Approximate values from a learned model for materials that may not exist (not calculations).

We ran ML-r²SCAN on BaLa4In5 (space group P4/mmm) and found that its average sound velocity is 1.92 km s⁻¹. We ran ML-r²SCAN+rVV10 on Mn3PdS8 (space group R-3m) and found that its average sound velocity is 2.64 km s⁻¹. We ran ML-r²SCAN on Cu3Tb2Sn3S12 (space group Pmc2_1) and found that its average sound velocity is 2.67 km s⁻¹. We ran ML-r²SCAN on Mn5ZnAl2 (space group I4/mmm) and found that its average sound velocity is 3.74 km s⁻¹. When Ta2Mn3Ga (space group P6_3/mmc) is calculated with ML-r²SCAN, the average sound velocity is 3.53 km s⁻¹. We ran ML-r²SCAN on Sc4NiIn12 (space group Im-3m) and found that its average sound velocity is 2.42 km s⁻¹. We ran ML-r²SCAN on Bi3As5O12 (space group I-43m) and found that its average sound velocity is 2.24 km s⁻¹. When Mg2Hf7 (space group P-31m) is calculated with ML-r²SCAN, the average sound velocity is 2.28 km s⁻¹. When Nb3InB2 (space group P6_3/mmc) is calculated with ML-r²SCAN, the average sound velocity is 4.28 km s⁻¹. We ran ML-r²SCAN+rVV10 on K2NaBSb2 (space group Ibam) and found that its average sound velocity is 2.05 km s⁻¹. When K4Hf(OCN)8 (space group P4/n) is calculated with ML-r²SCAN+rVV10, the average sound velocity is 2.29 km s⁻¹. We ran ML-r²SCAN on Co6Mg2O (space group Fm-3m) and found that its average sound velocity is 3.36 km s⁻¹. We ran ML-r²SCAN on Sc5CoAl4 (space group P4/mmm) and found that its average sound velocity is 4.10 km s⁻¹. We ran ML-r²SCAN on HfMn2Cu5Te4O4 (space group P-6m2) and found that its average sound velocity is 2.08 km s⁻¹. We ran ML-r²SCAN on YPdSn (space group P-62m) and found that its average sound velocity is 2.75 km s⁻¹. When Zr3TiSb2Ge2 (space group P3m1) is calculated with ML-r²SCAN, the average sound velocity is 3.28 km s⁻¹. When LaYCoNiP2 (space group R3m) is calculated with ML-r²SCAN, the average sound velocity is 3.45 km s⁻¹. When MgLaAlSe4 (space group Imma) is calculated with ML-r²SCAN, the average sound velocity is 2.62 km s⁻¹. When Ba2NiAs2 (space group C2/m) is calculated with ML-r²SCAN, the average sound velocity is 2.40 km s⁻¹. When Sr3Ag4Hf4 (space group Immm) is calculated with ML-r²SCAN, the average sound velocity is 1.99 km s⁻¹. We ran ML-r²SCAN on Ru3Pd5 (space group P4/mmm) and found that its average sound velocity is 3.16 km s⁻¹. When Sr2ScAsO6 (space group P21/c) is calculated with ML-r²SCAN, the average sound velocity is 4.69 km s⁻¹. We ran ML-r²SCAN+U on CaGa2MoO6 (space group C2/c) and found that its average sound velocity is 3.70 km s⁻¹. We ran ML-r²SCAN+rVV10 on BaAg2TiSe3Po (space group P1) and found that its average sound velocity is 1.56 km s⁻¹.